crystal & space group & functional & result \\
\hline
monoclinic SrSLaNaO6 & Pc, #7 & ML-DFT-r2SCAN & effective g33 along the optimum direction 23 mV m/N \\
rhombohedral NaLaTe2 & R-3m, #166 & ML-r2SCAN+rVV10 shifted to the HSE06 gap & double refraction at long wavelengths 0.15 \\
monoclinic Ta3Ti2Cr3GaC5 & C2/c, #15 & ML-DFT-r2SCAN & energy advantage of parallel spin alignment over the best alternative arrangement -70 meV per magnetic atom \\
orthorhombic RaH2 & Pnma, #62 & ML-r2SCAN and HSE06 & refractive index 2.0 \\